# Properties predicted by machine learning for real and hypothetical materials (not simulated directly)

1. film of monoclinic AlWO4 (20-1) on tetragonal CuGaS2 (101): ML-r2SCAN+rVV10 (remark: this method failed a lab check) work per unit area to separate the interface into two free surfaces 0.7 J m⁻²
2. tetragonal intermetallic ErGaFe8Pt3 in I4/mmm: ML-r2SCAN shear modulus G 53 GPa
3. trigonal Ba3CaPa2O9 (barium calcium protactinium oxide) in P-3m1: ML-r2SCAN r2SCAN electronic dielectric constant 4.0
4. orthorhombic BeSiAs2 in Pca2_1, (010) facet: ML-r2SCAN ionisation energy 5.3 eV
5. orthorhombic ordered Ba1.2Sr1.8MgGeN4 in Pnna: ML-r2SCAN shear modulus G 45 GPa
6. triclinic RbSbF5 in P1: ML-r2SCAN+rVV10 E_f -2.7 eV per atom
7. orthorhombic TmPd2Si (thulium palladium silicide) in Pnma, (211) facet: ML-r2SCAN surface energy 1.5 J m⁻²
8. monoclinic Tl4TiO4 (thallium titanium oxide) in P2_1/c: ML-r2SCAN+U and HSE06 ε_s 19
9. tetragonal AgBe2GaSe4 (silver beryllium gallium selenide) in I-42m: ML-r2SCAN+rVV10 Tr(κ_L)/3 of the isotopically pure material at 300 K (BTE, r2SCAN functional) 6 W/(m·K)
10. orthorhombic Ba3P3I2 in Pnma, (102) facet: ML-r2SCAN+rVV10 vacuum work function 3.1 eV
11. Fm-3m SrTe(100) on P4mm BaTiO3(100): ML-r2SCAN+rVV10 with HSE06 band edges VBO (SrTe relative to BaTiO3) 2.9 eV
12. Na2ScYS4 in P2/m: ML-r2SCAN effective hole mass 0.9 m_e
13. melt-quenched amorphous Si0.68Al0.23Ti0.09Ox: ML-HSE06 (remark: a learned potential made the glass) predicted electronic band gap taking tail states into account 4.7 eV
14. VSb2 on InGaAs2(001): ML-r2SCAN interface energy per unit area 0.7 J m⁻²
15. trigonal Y3Ge4V7 in P-3: ML-r2SCAN predicted band gap 0.0 eV
16. triclinic ScNb5C6 (scandium niobium carbide) in P1, (011) facet: ML-PBEsol surface energy 2.1 J m⁻²
17. BaBi2B4O10 in P21/c, La on Ba's site, in the growth that favours it most: ML-r2SCAN with HSE06 band edges (remark: further charges may be stable) defect formation enthalpy with the Fermi energy at midgap 0.2 eV
18. TlGdO2 in R-3m: ML-HSE06 ε_inf 5.6
19. monoclinic Tm3CuAg2Pb3Se9 in C2: ML-r2SCAN ε_inf 10
20. GaP/Si0.25Ge0.75 on Si0.25Ge0.75(001): ML-HSE06 + SOC (remark: this method failed a lab check) VBO (GaP relative to Si0.25Ge0.75) -0.6 eV
21. La2NiRuS6 in P21/c: ML-PBEsol+U ε_inf 16
22. orthorhombic GdGaO3 (gadolinium orthogallate) in Pnma, gadolinium self-interstitial: ML-r2SCAN with HSE06 band edges (remark: further charges may be stable) (-1/0) charge transition level above the VBM 5.3 eV
23. orthorhombic FrCaZrF7 (francium calcium zirconium fluoride) in Cmcm: ML-r2SCAN effective hole mass 15 m_e
24. monoclinic Fr2LiCoH6 (francium lithium cobalt hydride) in C2/c: ML-r2SCAN E_f -0.3 eV per atom